Machine-learning estimates, not calculations

* P6/mmm NdGa2(10-12) on Pm-3m PbTiO3(110): estimated r2SCAN+rVV10 (remark: this method failed a lab check: work of separation) work of separation 2.2 J/m^2